(01-12)-oriented Ba2Ni2Rh surface (No. 164) by ML-r2SCAN meta-GGA -> surface energy 0.55 J/m²
(10-11)-oriented Sr3Y2ScFeSi5 surface (No. 143) by ML-r2SCAN meta-GGA -> surface energy 0.95 J/m²
(001)-oriented La2IrCu surface (No. 123) by ML-r2SCAN meta-GGA -> surface energy 0.94 J/m²
(112)-oriented Hf4PtGa surface (No. 124) by ML-r2SCAN meta-GGA -> surface energy 2.03 J/m²
(20-1)-oriented CsCoScF6 surface (No. 12) by ML-r2SCAN+U -> surface energy 0.34 J/m²
(0001)-oriented Y2CuSi surface (No. 160) by ML-r2SCAN+rVV10 -> surface energy 0.93 J/m²
(001)-oriented Rb4Bi15S21 surface (No. 8) by ML-r2SCAN meta-GGA -> surface energy 0.17 J/m²
(010)-oriented HfGeO4 surface (No. 13) by ML-r2SCAN meta-GGA -> surface energy 1.23 J/m²
(211)-oriented HoIn surface (No. 221) by ML-DFT (PBEsol) -> surface energy 1.10 J/m²
(100)-oriented Cs3BiTe3 surface (No. 62) by ML-r2SCAN+rVV10 -> surface energy 0.22 J/m²
Li4LaTe4 (P3m1), (10-10) surface by ML-r2SCAN meta-GGA -> surface energy 0.25 J/m²
(100)-oriented EuSb11O11(SO3)6F surface (No. 1) by ML-r2SCAN meta-GGA -> surface energy 0.21 J/m²
(110)-oriented KNi12Be8HgSb4 surface (No. 217) by ML-r2SCAN meta-GGA -> surface energy 0.97 J/m²
(001)-oriented MoRh2Cu surface (No. 123) by ML-r2SCAN meta-GGA -> surface energy 2.34 J/m²
(001)-oriented RaThO3 surface (No. 62) by ML-r2SCAN meta-GGA -> surface energy 0.90 J/m²
(001)-oriented Li2Mo2Se3 surface (No. 2) by ML-r2SCAN+rVV10 -> surface energy 0.47 J/m²
(010)-oriented Ga2Te3 surface (No. 9) by ML-r2SCAN meta-GGA -> surface energy 0.34 J/m²
(10-12)-oriented Al3PTe2 surface (No. 156) by ML-r2SCAN+rVV10 -> surface energy 0.61 J/m²
(001)-oriented KPt3In5Ga surface (No. 59) by ML-r2SCAN meta-GGA -> surface energy 0.17 J/m²
AgHf12 (I4/mmm), (321) surface by ML-r2SCAN meta-GGA -> surface energy 2.01 J/m²
(100)-oriented ordered Mg0.5Zn0.5Se surface (No. 33) by ML-r2SCAN meta-GGA -> surface energy 0.42 J/m²
(112)-oriented GaRh surface (No. 129) by ML-r2SCAN meta-GGA -> surface energy 1.47 J/m²
GaSn6Ge3W4C2 (Pmmm), (010) surface by ML-DFT (PBEsol) -> surface energy 0.72 J/m²
PdPt2B2 (Cc), (010) surface by ML-r2SCAN meta-GGA -> surface energy 1.57 J/m²